1. CdZrS2 (Amm2): ML-r2SCAN volume-normalized absorption cross section of a small nanosphere in water (700–1350 nm) 6.56 μm²/μm³
2. Ca5Pd4Pt (P4/mmm): ML-r2SCAN volume-normalized absorption cross section of a small nanosphere in water (700–1350 nm) 3.61 μm²/μm³
3. Ti₂NbB₆ (P6/mmm, No. 191): ML-r2SCAN volume-normalized absorption cross section of a small nanosphere in water (700–1350 nm) 6.10 μm²/μm³
4. LaSc₅Zr₆ (Immm, No. 71): ML-r2SCAN volume-normalized absorption cross section of a small nanosphere in water (700–1350 nm) 4.92 μm²/μm³
5. PdLa₆Se₃S₂ (C2/m, No. 12): ML-r2SCAN volume-normalized absorption cross section of a small nanosphere in water (700–1350 nm) 12.7 μm²/μm³
6. LaZn₃ (Cmcm, No. 63): ML-r2SCAN volume-normalized absorption cross section of a small nanosphere in water (700–1350 nm) 4.63 μm²/μm³
7. Th₄₉FeCoCu₂₁ (P6₃mc, No. 186): ML-r2SCAN volume-normalized absorption cross section of a small nanosphere in water (700–1350 nm) 2.75 μm²/μm³
8. Mg2Cu5AlZr2 (P4/mbm): ML-r2SCAN volume-normalized absorption cross section of a small nanosphere in water (700–1350 nm) 5.26 μm²/μm³
9. Sr₂CuTi₃ (Cm, No. 8): ML-r2SCAN volume-normalized absorption cross section of a small nanosphere in water (700–1350 nm) 5.62 μm²/μm³
10. BaMg₇Ag₅ (Imm2, No. 44): ML-r2SCAN volume-normalized absorption cross section of a small nanosphere in water (700–1350 nm) 2.22 μm²/μm³
11. Ta₂ZrSi₂ (P4/mbm, No. 127): ML-r2SCAN volume-normalized absorption cross section of a small nanosphere in water (700–1350 nm) 4.45 μm²/μm³
12. CaCo₁₈NiRu₇Au₂₈ (Cmcm, No. 63): ML-r2SCAN volume-normalized absorption cross section of a small nanosphere in water (700–1350 nm) 3.78 μm²/μm³
13. NaGaTe₂ (R3m, No. 160): ML-r2SCAN+rVV10 volume-normalized absorption cross section of a small nanosphere in water (700–1350 nm) 2.73 μm²/μm³
14. TlSbSe₂ (R3̄m, No. 166): ML-r2SCAN+rVV10 volume-normalized absorption cross section of a small nanosphere in water (700–1350 nm) 1.50 μm²/μm³
15. MgTeB₄ (P6/mmm, No. 191): ML-r2SCAN volume-normalized absorption cross section of a small nanosphere in water (700–1350 nm) 6.16 μm²/μm³
16. K₃Sr₄In₆Rh (C2/m, No. 12): ML-r2SCAN volume-normalized absorption cross section of a small nanosphere in water (700–1350 nm) 6.81 μm²/μm³
17. MgCoSn2 (I4/mmm): ML-r2SCAN+rVV10 volume-normalized absorption cross section of a small nanosphere in water (700–1350 nm) 3.48 μm²/μm³
18. Y2AlSi (P21/m): ML-r2SCAN volume-normalized absorption cross section of a small nanosphere in water (700–1350 nm) 7.69 μm²/μm³
19. TaMo₃W₆ (Pna2₁, No. 33): ML-r2SCAN volume-normalized absorption cross section of a small nanosphere in water (700–1350 nm) 4.42 μm²/μm³
20. NaNiNpS3 (Cmcm): ML-r2SCAN+rVV10 volume-normalized absorption cross section of a small nanosphere in water (700–1350 nm) 6.89 μm²/μm³
21. HfIrGeGa (F4̄3m, No. 216): ML-r2SCAN volume-normalized absorption cross section of a small nanosphere in water (700–1350 nm) 5.14 μm²/μm³
22. Y8NiGa2 (C2/m): ML-r2SCAN volume-normalized absorption cross section of a small nanosphere in water (700–1350 nm) 5.50 μm²/μm³
23. Zr₇C₆ (C2/m, No. 12): ML-r2SCAN volume-normalized absorption cross section of a small nanosphere in water (700–1350 nm) 6.59 μm²/μm³
24. SrAl₅₁Fe₂P₂₀ (Pm, No. 6): ML-r2SCAN volume-normalized absorption cross section of a small nanosphere in water (700–1350 nm) 2.75 μm²/μm³